Surrogate-model predictions.

We ran ML-r2SCAN with HSE06 band edges on N_Se in Ag2Se3S3O (space group #121) (in the growth that favours it most) (remark: further charges may be stable) and found that its formation energy with Fermi level in mid gap is 2.92 eV. When lanthanum vanadate (space group #141) is calculated with ML-PBE0, the electronic permittivity is 3.54. We ran ML-r2SCAN on Ca3GeO5 (space group #160) and found that its static dielectric constant is 10.8. We ran ML-r2SCAN on the (110) face of Ca2PdH6 (calcium palladium hydride) (space group #225) and found that its surface energy is 0.57 J/m². We ran ML-r2SCAN with HSE06 band edges on Fe_i in BNH (space group #8) (in the growth that favours it most) (remark: further charges may be stable) and found that its formation energy with Fermi level in mid gap is 4.44 eV. When monolayer ZrS3 supported on Hf(10-10) is calculated with ML-r2SCAN+rVV10 with HSE06 band edges (remark: this method failed a lab check), the electron barrier is -0.06 eV. When the (111) face of C7H6AgI2NS (space group #14) is calculated with ML-r2SCAN+rVV10, the ionization energy is 5.44 eV. We ran ML-r2SCAN on the Rh host with Al solute at T = 550 K and found that its free energy of segregation to grain boundaries is -0.18 eV. We ran ML-r2SCAN on the (001) face of RbBiSiS4 (space group #14) and found that its ionization energy is 4.23 eV. We ran ML-r2SCAN on ordered Cs0.5K0.5H8N3 (space group #65) and found that its static dielectric constant is 6.38. When P63/mmc Re(0001) on R-3m As(0001) is calculated with ML-r2SCAN+rVV10 (remark: this method failed a lab check), the work of separation is 2.10 J/m². We ran ML-r2SCAN+rVV10 on two-layer ZnC4H2O4(H2O)2 (remark: this method failed a lab check) and found that its work of separation is 0.621 J/m².